{"compound": "AgGeHgTe4Zn", "space_group": "No. 82", "method": "ML-r2SCANh", "predicted band gap [eV]": 0.00}
{"compound": "Li2LaGa4", "space_group": "R-3m", "method": "ML-r²SCAN", "shear modulus [GPa]": 41.3}
{"compound": "Cs3H4PoY", "space_group": "No. 99", "method": "ML-r2SCAN+rVV10", "formation energy [eV/atom]": -0.63}
{"compound": "Se2SiSr4", "space_group": "No. 194", "system": "Ce incorporated on the Sr sublattice", "method": "ML-HSE06", "remark": "further charges may be stable", "transition level above valence band (+1/0) [eV]": 0.76}
{"compound": "copper", "space_group": "No. 141", "system": "Y as a dilute alloying solute", "method": "ML-r²SCAN", "heat of solution from its element [eV]": 0.75}
{"compound": "zinc hydrogen sulfate", "space_group": "No. 14", "method": "an ML model of an optimally tuned hybrid with spin-orbit coupling", "predicted band gap [eV]": 9.61}
{"compound": "SiGe3 channel with an Al0.6Zr0.4O1.7 dielectric", "method": "ML-r2SCAN with hybrid band edges", "remark": "a learned potential made the glass; this method failed a lab check", "electron barrier [eV]": 2.26}
{"compound": "tin(II) chloride phosphate", "space_group": "No. 40", "system": "absolute temperature 300 K", "method": "ML-r²SCAN", "isotopically pure lattice thermal conductivity [W/(m K)]": 0.94}
{"compound": "PdSn4 contact to 4H-SiC(0001)", "method": "ML-r²SCAN", "interface energy [J/m²]": 1.56}
{"compound": "MoNi3 contact to AlGaN2(000-1)", "method": "ML-r²SCAN", "interface energy [J/m²]": 2.35}
{"compound": "double-layer InCr2S4Cl", "method": "ML-r2SCAN+rVV10", "remark": "this method failed a lab check", "work of separation [J/m²]": 0.326}
{"compound": "Y2Fe2Sn", "space_group": "P4/mmm", "method": "ML-r²SCAN", "plasma frequency [eV]": 3.24}
{"compound": "CaO5Zr2(001) slab", "space_group": "No. 63", "method": "ML-r²SCAN", "surface energy [J/m2]": 1.04}
{"compound": "crystalline MoZrN2/alumina interface, with 7 O/nm² at the interface", "method": "ML-r²SCAN", "remark": "a learned potential made the glass", "unrelaxed work of separation [J/m²]": 3.63}
{"compound": "Ag2Ga2Sc(001) slab", "space_group": "No. 107", "method": "ML-r²SCAN", "surface energy [J/m2]": 1.00}
{"compound": "amorphous Sb38Sn37Al13Zr12 oxide", "method": "ML-r2SCAN+rVV10", "remark": "a learned potential made the glass", "density [g/cm³]": 5.84}
{"compound": "CsGeLaSe4", "space_group": "No. 4", "method": "ML-r2SCAN+rVV10", "mean electron effective mass [m_e]": 1.13}
{"compound": "Sb-doped Ti at 750 K", "method": "ML-r²SCAN", "free energy of segregation to grain boundaries [eV]": -0.30}
{"compound": "lithium calcium phosphate", "space_group": "No. 169", "system": "interstitial Li", "method": "ML-r2SCAN with HSE06 band edges", "remark": "further charges may be stable", "transition level above valence band (+1/0) [eV]": 6.44}
{"compound": "AlPt6Ti(111) slab", "space_group": "No. 225", "method": "ML-r²SCAN", "work function [eV]": 5.21}
{"compound": "gold(111) (Fm-3m)/potassium arsenide (0001) (P63/mmc)", "method": "ML-r2SCAN+rVV10 with HSE06 band edges", "remark": "this method failed a lab check", "electron barrier [eV]": 0.14}
{"compound": "glassy zirconium strontium lanthanum oxide (Zr0.79Sr0.11La0.1O1.84)", "method": "ML-r2SCAN with HSE06's shift", "remark": "a learned potential made the glass; this method failed a lab check", "predicted Tauc gap [eV]": 5.20}
{"compound": "Ca3MgS8Y3", "space_group": "No. 166", "method": "ML-r²SCAN", "plasma frequency [eV]": 2.69}
{"compound": "Sc6GeP2As3", "space_group": "C2/m", "method": "ML-r²SCAN", "shear modulus [GPa]": 53}
{"compound": "glassy barium silicon aluminum oxide (Ba0.46Si0.35Al0.19O1.445)", "method": "ML-r²SCAN", "remark": "a learned potential made the glass", "formation energy [eV/atom]": -3.14}
{"compound": "B4RhZr(041) slab", "space_group": "No. 55", "method": "an ML model of the study of adsorption in HSE06 (starting from r2SCAN+rVV10's structures)", "adsorption energy of CO by HSE06 [eV]": -1.60}
{"compound": "PdTa2", "space_group": "No. 129", "method": "ML-r²SCAN", "bulk modulus [GPa]": 212}
{"compound": "As2Ca2Ra", "space_group": "No. 164", "method": "ML-r²SCAN", "static dielectric constant": 13.9}
{"compound": "As6Cs3HgP3", "space_group": "No. 1", "method": "ML-r²SCAN", "mean electron effective mass [m_e]": 0.84}
{"compound": "KCl5", "space_group": "Cm", "method": "ML-HSE06", "predicted band gap [eV]": 3.49}
{"compound": "Tc", "space_group": "Fm-3m", "system": "dilute Ni solute", "method": "ML-r²SCAN", "heat of solution from its element [eV]": 0.03}
{"compound": "AlGaS4Tl2", "space_group": "No. 125", "system": "temperature: 300", "method": "ML-r2SCAN+rVV10", "mean lattice thermal conductivity with one isotope of each element at 300 K by the Boltzmann equation in r2SCAN [W/(m K)]": 0.93}